Na2AlF5 (Immm, #71), T = 300 K; ML-DFT-r2SCAN; monoisotopic lattice thermal conductivity 3 W/mK
CsGaSb4 (Pnma, #62), temperature: 300; ML-DFT-r2SCAN; lattice contribution to the thermal conductivity at 300 K (directional average, single isotope per element, r2SCAN + BTE) 1.6 W/mK
Zn2Cu2P6N12O (P-1, #2), T = 300 K; ML-DFT-r2SCAN; monoisotopic lattice thermal conductivity 10 W/mK
CaGeP2 (P41212, #92), T = 300 K; ML-DFT-r2SCAN; monoisotopic lattice thermal conductivity 1.9 W/mK